# Properties predicted by machine learning (not first-principles results)

(101̄3) LiZnSi surface (P6₃/mmc) by ML-r2SCAN+rVV10 → vacuum work function 3.71 eV
Pd(110)/1L GeS by ML-r2SCAN+rVV10 with HSE06 band edges (remark: this method failed a lab check) → n-type Schottky barrier height 1.14 eV
CaZnO₂ (Pna2₁), samarium substituting for calcium by ML-HSE06 (remark: further charges may be stable; 4f levels left out) → ε(+/0) − Ev 3.80 eV
silver dicyanamide (P2₁/m), germanium substituting for nitrogen by ML-HSE06 (remark: further charges may be stable) → acceptor ionization energy (0/-) 1.98 eV
CdS(0001̄) with an Au₃Cu overlayer by ML-r2SCAN with HSE06 band edges (remark: this method failed a lab check) → n-type Schottky barrier height 0.51 eV
GeTeS glass (atomic ratio Ge:Te:S = 47:41:12) by an ML model of a learned potential → ρ 5.06 g/cc
Li6MgH8 (Fm-3m), (100) surface by ML-r²SCAN → ionization potential (IP) 5.06 eV
SrAg₂GeSe₄ (I4̄), silicon substituting for selenium by an ML model of the study of a defect (r2SCAN+rVV10, against HSE06's band edges, with one trapped carrier's self-interaction removed) (remark: further charges may be stable) → ΔHf of the defect at EF = E_VBM + Eg/2 in its most favorable growth limit 3.14 eV
C₁₉H₁₆N₂O₄ (P1) by ML-r2SCAN+rVV10 → predicted electronic band gap 2.48 eV
Bi₂TeSe₂ bilayer by ML-r2SCAN+rVV10 (remark: this method failed a lab check) → work of separation W_sep 0.291 J m⁻²
InSe(0001) [P6̄m2] contacted by C15 PrMg₂(100) by ML-r2SCAN+rVV10 with HSE06 band edges (remark: this method failed a lab check; 4f levels left out) → n-type Schottky barrier height 0.61 eV
Zn₃NiH₂F₆ (P1̄) by ML-r2SCAN+U → shear elastic modulus 26.5 GPa
Sr(NH3)(BH4)2 (Pnma), (001) surface by ML-r²SCAN → surface energy 0.15 J m⁻²
ZnSe(001) with a CaPb₃ overlayer by ML-r²SCAN → specific interface energy γi -0.81 J m⁻²
R-3 Ba2BiSbO6(10-14) on F-43m CdS(110) by ML-r2SCAN+rVV10 (remark: this method failed a lab check) → W_sep 0.89 J m⁻²
Bi–Ti–Nb–O glass (14.8 at.% Bi, 10.6 at.% Ti, 8.9 at.% Nb and 65.7 at.% O) by ML-r²SCAN (remark: a learned potential made the glass) → static dielectric constant ε0 29.7